Estimated by a model fitted to DFT

{"compound": "bixbyite indium(III) oxide", "system": "Sc-Ni pair (Sc_In–Niᵢ)", "method": "estimated HSE06 hybrid DFT", "pair binding energy (positive if bound) for (Sc_In-Niᵢ)[+1] formed from Sc_In[0] + Niᵢ[+1] [eV]": 0.21}
{"compound": "hafnium silicate", "space_group": "I4₁/amd", "system": "Lu-Mg pair (Lu_Si–Mg_Hf)", "method": "surrogate HSE06 hybrid DFT", "pair binding energy (positive if bound) for neutral pair from neutral constituents [eV]": 1.61}
{"compound": "HZO", "space_group": "Pc", "system": "Ag-Al pair (Ag_Zr–Al_Zr), ordered alloy phase", "method": "surrogate HSE06 hybrid DFT", "pair binding energy (positive if bound) for neutral pair from neutral constituents [eV]": 1.3}
{"compound": "ZnTe", "space_group": "F-43m", "system": "vanadium migration by the interstitial mechanism, zinc-blende, charge +2", "method": "ML-predicted HSE06 hybrid DFT", "migration barrier [eV]": 1.29}
{"compound": "InGaZnO4", "space_group": "P2/m", "system": "Ca on In's site next to Hf on Ga's site, an ordered alloy", "method": "ML-estimated HSE06 hybrid DFT", "pair binding energy (positive if bound) for (Ca_In-Hf_Ga)[+1] formed from Ca_In[0] + Hf_Ga[+1] [eV]": 0.16}
{"compound": "sapphire (aluminum oxide)", "system": "Cu-Sn pair (Cu_Al–Sn_Al)", "method": "surrogate HSE06 hybrid DFT", "remark": "shallow levels aren't counted", "acceptor level (0/−1) below Ec [eV]": 4.7}
{"compound": "gallium arsenide", "system": "S-Fe pair (S_As–Feᵢ)", "method": "estimated HSE06 hybrid DFT", "remark": "shallow levels aren't counted", "double donor level (+2/+1) above Ev [eV]": 0.32}
{"compound": "aluminum arsenide", "system": "Te-Ti pair (Te_As–Ti_Al)", "method": "ML-predicted HSE06 hybrid DFT", "pair binding energy (positive if bound) for (Te_As-Ti_Al)[0] formed from Te_As[+1] + Ti_Al[−1] [eV]": 0.81}